# Machine-learning estimates for real and hypothetical materials (not calculations)

crystal & symmetry & system & functional & remark & result \\
\hline
Sr$_{3}$Ga$_{14}$Sb$_{7}$As$_{9}$ & No. 1 & As-on-Ga antisite defect, in the growth regime where the defect forms most readily & ML-r²SCAN with HSE06 band edges & further charges may be stable & formation energy with Fermi level in mid gap 1.79 eV \\
Cs$_{3}$HfO$_{6}$ & No. 148 & - & ML-DFT (r2SCAN) & - & bulk modulus 31.7 GPa \\
P-6m2 MoP(0001) on C2/m Lu2Si2O7(110) & - & - & ML-r²SCAN+rVV10 & this method failed a lab check & work of separation 1.57 J/m² \\
Cs$_{3}$CuSn$_{4}$ & No. 59 & - & ML-DFT (r2SCAN) & - & formation energy -0.31 eV/atom \\
KBaB$_{3}$O$_{6}$ & No. 182 & - & ML-hybrid DFT (HSE06) & - & estimated band gap 5.86 eV \\
Pd$_{3}$Cu$_{2}$ & No. 139 & - & ML-r²SCAN, quasi-harmonic to first order & - & mean linear thermal expansion at 300 K by r2SCAN 13.1 10⁻⁶/K \\
non-crystalline Sc–Ba–B–Zr–O (18.8 at.% Sc, 15.8 at.% Ba, 5.5 at.% B, 2.6 at.% Zr and 57.4 at.% O) & - & - & ML-DFT (r2SCAN) & a learned potential made the glass & static dielectric constant 15.5 \\
non-crystalline GeAsTeSe (atomic ratio Ge:As:Te:Se = 22:42:19:17) & - & - & ML-r²SCAN+rVV10 & a learned potential made the glass & Young's modulus 25.1 GPa \\
CaSnWO$_{6}$ & No. 8 & - & ML-r²SCAN and HSE06 & - & static dielectric constant 16.6 \\
ordered Cd$_{0.25}$Zn$_{0.75}$Te(001) & No. 115 & from the bulk band edges & ML-hybrid DFT (HSE06) & - & ionization potential 5.31 eV \\
pseudobrookite-structured tantalum(V) nitride (110)–ruthenium aluminide (110) interface & - & - & ML-r²SCAN+rVV10 with HSE06 band edges & - & electron barrier 0.49 eV \\
amorphous Ta49P23Al18La10 oxide & - & - & ML-r²SCAN with HSE06's shift & a learned potential made the glass; this method failed a lab check & estimated Tauc gap 5.01 eV \\
SrSnSb$_{2}$ & No. 122 & - & ML-DFT (r2SCAN) & - & shear modulus 8.4 GPa \\
ordered NbTe$_{0.5}$S$_{0.5}$ & No. 166 & - & ML-r²SCAN+rVV10, from the Fermi surface & - & mean plasma frequency 3.34 eV \\
non-crystalline Al–In–Zn–O (18.2 at.% Al, 12.3 at.% In, 11.9 at.% Zn and 57.6 at.% O) & - & - & ML-DFT (r2SCAN) & a learned potential made the glass & static dielectric constant 11.7 \\
Mg3V2Ni3Te3S8 & Pbam & neutral S vacancy, S-rich & ML-r²SCAN+rVV10 & - & formation energy 2.43 eV \\